Within ML-DFT (r2SCAN), PtAu$_{2}$F$_{8}$ (space group P2$_{1}$/c, No. 14) is found to have a hole DOS effective mass of 10.8 m_0.
ZnCu$_{6}$Sb$_{5}$ (space group Fddd, No. 70) was studied in ML-DFT (r2SCAN), where its ε$_{1}$ at 633 nm equals -12.7.
MgZnSeS (space group R3m, No. 160) (absolute temperature 300 K) was studied in ML-r²SCAN+rVV10, where its lattice thermal diffusivity α$_{L}$ equals 10.0 mm²/s.
KBiCdBr6 (space group P-31c) was studied in ML-r²SCAN shifted to the HSE06 gap + spin-orbit coupling, where its direct absorption onset at α = 1 μm⁻¹ equals 3.38 eV.